Predictions of a model fitted to DFT (not first-principles results).

According to ML-LDA, a neutral vacancy on the nitrogen sublattice (V$_{\mathrm{N}}$) in Ga$_{5}$Zn$_{6}$N$_{9}$ (Pc) (N-rich chemical potentials) has a formation energy of 1.93 eV.
At the ML-r²SCAN level, a neutral vacancy on the gallium sublattice (V$_{\mathrm{Ga}}$) in Pt$_{3}$GaW$_{2}$ (Cm) (Ga-rich chemical potentials) shows a formation energy of 1.87 eV.
According to ML-r2SCAN+rVV10, a neutral vacancy on the indium sublattice (V$_{\mathrm{In}}$) in IrIn$_{16}$Tl$_{7}$Cs$_{16}$ (P1) (In-rich chemical potentials) has a formation energy of 0.62 eV.
According to ML-r²SCAN, a neutral vacancy on the calcium sublattice (V$_{\mathrm{Ca}}$) in CaFe$_{2}$Zr (Fm-3m) (Ca-rich chemical potentials) has a formation energy of 0.93 eV.
At the ML-r²SCAN level, a neutral vacancy on the nickel sublattice (V$_{\mathrm{Ni}}$) in AlPd$_{4}$NiAs (P4/mmm) (Ni-rich chemical potentials) shows a formation energy of 0.97 eV.
According to ML-r²SCAN, a neutral vacancy on the nitrogen sublattice (V$_{\mathrm{N}}$) in MoZnN$_{2}$ (P3m1) (N-rich chemical potentials) has a formation energy of 2.18 eV.
At the ML-r²SCAN level, a neutral V vacancy in V2S3 (P21/c) (V-rich) shows a formation energy of 3.50 eV.
At the ML-r2SCAN+rVV10 level, a neutral vacancy on the sulfur sublattice (V$_{\mathrm{S}}$) in ScAg$_{2}$YS$_{4}$ (P2/m) (S-rich chemical potentials) shows a formation energy of 2.69 eV.
At the ML-r²SCAN level, a neutral N vacancy in Hf4Ni2N (Fd-3m) (N-rich) shows a formation energy of 4.43 eV.
According to ML-r²SCAN, a neutral vacancy on the lithium sublattice (V$_{\mathrm{Li}}$) in CdLi$_{2}$GeTeSe$_{3}$ (Cm) (Li-rich chemical potentials) has a formation energy of 2.73 eV.
At the ML-r2SCAN+rVV10 level, a neutral vacancy on the manganese sublattice (V$_{\mathrm{Mn}}$) in AlInMnS$_{4}$ (Imma) (Mn-rich chemical potentials) shows a formation energy of 2.86 eV.
According to ML-r2SCAN+U, a neutral vacancy on the oxygen sublattice (V$_{\mathrm{O}}$) in GaNaGeO$_{4}$ (I-4) (O-rich chemical potentials) has a formation energy of 4.02 eV.
At the ML-r²SCAN level, a neutral Ir vacancy in Zr2Ir21B6 (Fm-3m) (Ir-rich) shows a formation energy of 0.84 eV.
According to ML-r²SCAN, a neutral vacancy on the oxygen sublattice (V$_{\mathrm{O}}$) in silver(I) cyanate (P2$_{1}$/m) (O-rich chemical potentials) has a formation energy of 3.03 eV.
At the ML-r2SCAN+rVV10 level, a neutral vacancy on the selenium sublattice (V$_{\mathrm{Se}}$) in In$_{4}$Zn$_{8}$As$_{3}$PSe$_{2}$S$_{6}$ (I-4) (Se-rich chemical potentials) shows a formation energy of 3.03 eV.
At the ML-r²SCAN level, a neutral vacancy on the oxygen sublattice (V$_{\mathrm{O}}$) in ScInAg$_{2}$O$_{4}$ (P2/m) (O-rich chemical potentials) shows a formation energy of 3.88 eV.